Surrogate-model predictions

monoclinic HfO2, beryllium substituting for hafnium complexed with indium substituting for hafnium (BeHf–InHf) by ML-HSE06 → complex binding energy (> 0 is attractive) for E_F at midgap -0.15 eV